{"formula": "Hg2La", "sg": "Imma, No. 74", "xc": "ML-DFT-r2SCAN", "energy of formation [eV per atom]": -0.57}